Surrogate-model predictions (not first-principles results).

(023)-oriented La₄YN₂ surface (space group Cmcm) / ML-DFT (r2SCAN) / surface energy 0.7 J/m²
Ag₃Sn₂Si₃P₆ (space group I-43m), S-for-P substitution (SP) / ML-hybrid DFT (HSE06) (remark: further charges may be stable) / transition level above valence band (+1/0) 0.4 eV
CaHo₅BePd₅S₆ (space group Pbcm) / ML-hybrid DFT (HSE06) (remark: 4f levels left out) / predicted band gap 0.0 eV
Mg₂Ir₃O₈ (space group P6₃mc), O-site vacancy (VO), Δμ at the growth limit of lowest defect ΔH_f / ML-r²SCAN with HSE06 band edges (remark: further charges may be stable) / formation energy with Fermi level in mid gap 2.0 eV
crystalline Hf₃Ru/hafnium oxide gate stack, with 2 interfacial O atoms per nm² / ML-DFT (r2SCAN) (remark: a learned potential made the glass; this method failed a lab check) / effective work function 3.6 eV
Cd2Zn2NPI2 (space group Pc) / ML-r²SCANh / predicted band gap 2.3 eV
amorphous Pb₁₇Zr₉Ge₆₉S₅ / ML-DFT (r2SCAN) (remark: a learned potential made the glass) / static dielectric constant 28
Ga₀.₈₁₂₅In₀.₁₈₇₅N/Ga₀.₈₇₅In₀.₁₂₅N heterojunction grown on In₀.₁₈₇₅Al₀.₈₁₂₅N(10−10) / ML-HSE06+SOC (remark: this method failed a lab check) / hole barrier from the first layer into the second 0.1 eV
amorphous Ge₂₈Se₄₆S₂₆ / ML-r²SCAN with HSE06's shift (remark: a learned potential made the glass; this method failed a lab check) / predicted Tauc gap 1.9 eV
InGeO₃ (space group P-31m), Br-for-O substitution (BrO) / ML-hybrid DFT (HSE06) (remark: further charges may be stable) / transition level above valence band (+1/0) 2.8 eV
ThRh₃I₉Cl₄ (space group P-1) / ML-r²SCAN+rVV10 / hole mass 3.1 m_e
ruthenium aluminide (110)/zinc oxide (10−10) (wurtzite structure) / ML-r²SCAN+rVV10 (remark: this method failed a lab check) / work of separation 1.9 J/m²
MnMgO₃ (space group R3c) / ML-hybrid DFT (HSE06) / predicted band gap 3.0 eV
La₂Rh₃ZnP₄ (space group P-4m2) / ML-DFT (r2SCAN) / plasma frequency 3.7 eV
Ba3TiTe2O9 (space group C2) / ML-hybrid DFT (HSE06) / electronic permittivity 4.4
In₀.₁₈₇₅Al₀.₂₅Ga₀.₅₆₂₅As/Al₀.₃₁₂₅In₀.₆₈₇₅P heterojunction grown on Si₀.₃₄₃₇₅Ge₀.₆₅₆₂₅(001) / ML-HSE06+SOC (remark: this method failed a lab check) / electron barrier from the first layer into the second 0.1 eV
Cd5Ga2Sb2S5 (space group Pnma), (001) surface / ML-r²SCAN+rVV10 / surface energy 0.5 J/m²
(110)-oriented CsKMoO₄ surface (space group F-43m) / ML-r²SCAN+rVV10 / ionization potential 6.6 eV
Pb₀.₅Ca₀.₅HfO₃/BaGe₀.₇₅Ti₀.₂₅O₃ heterojunction grown on SrZr₀.₅Ti₀.₅O₃(001) / an ML model of a dielectric-dependent hybrid+SOC (remark: this method failed a lab check) / hole barrier from the first layer into the second 0.9 eV
SnMoO2 (space group P2/c) / ML-r²SCAN+U / predicted band gap 0.0 eV
In₃AlS₆ (space group R-3) / ML-r²SCAN+U and HSE06 / electronic permittivity 6.6
amorphous Al₀.₇₆Zr₀.₁₅Sr₀.₀₉O₁.₁₅₁N₀.₂₅₃ / ML-r²SCAN+rVV10 (remark: a learned potential made the glass) / Young's modulus 142 GPa
MgCd₄TeSe₄ (space group Cm), Se-on-Cd antisite defect (SeCd) / ML-hybrid DFT (HSE06) (remark: further charges may be stable) / transition level above valence band (+1/0) 0.4 eV
TaB on Si(111), with segregated Er / ML-r²SCAN with HSE06 band edges (remark: this method failed a lab check; 4f levels left out) / electron barrier 0.4 eV